Formula, Space group, System, Theory, Result
BaBe2Ge2O7, Pmn2_1, for T = 300 K, ML-DFT (r2SCAN), ω at 50% κph accumulation 57.6 cm^-1
tetragonal ZnV2O4, -, -, ML-r2SCAN+U, C13 149 GPa
ordered BeTe0.5Se0.5, Pna2_1, -, ML-hybrid DFT (HSE06), estimated smallest direct gap 3.40 eV
Zn3Au4Sn7, C2/m, -, ML-DFT (r2SCAN), fraction of daylight transmitted by a 10-nm-thick film 15.5 %
Pd7PtGe2, I4/mmm, -, ML-DFT (r2SCAN), 450 nm reflectance 53.9 %
KI, P-3m1, -, ML-r2SCAN+rVV10, largest gap in the phonon spectrum 5 cm^-1
AgAlTe2, I-42d, for T = 300 K, ML-r2SCAN+rVV10, lattice contribution to the thermal conductivity 1.55 W/m·K
Ir6PtSb, P-6m2, -, ML-DFT (r2SCAN), TD 272 K
Ca2InAu, Pm, -, ML-DFT (r2SCAN), σ_abs/V for a small spherical nanoparticle in water at λ = 400–700 nm 34.8 μm²/μm³
Fr2ErCuCl6, Fm-3m, -, ML-r2SCAN + SOC, spin-splitting strength α in the conduction band 0.0000 eV Å
Pd5Zn2In, I4/mmm, -, ML-DFT (r2SCAN), Pugh's ductility index (B/G) 3.05
Eu3Cu, P42/n, -, ML-DFT (r2SCAN), mean atomic volume 33.1 A^3/atom
BaAl4Ge4Au2S18, I4_1/a, -, ML-DFT (r2SCAN), electron effective mass in the ab plane 6.5 m_0
RbNaNBr6, P312, -, ML-r2SCAN shifted to the HSE06 gap + SOC, α_direct at λ = 589 nm 5.8 per μm
Na3ScRh2O6, C2/m, -, ML-r2SCAN + SOC, r²SCAN energy gap with spin-orbit interaction 1.96 eV
In4CuSb2Se, I-42m, -, ML-r2SCAN+rVV10 and r2SCAN, "maximum effective transverse piezoelectric coefficient e31,f 0.173 C/m²"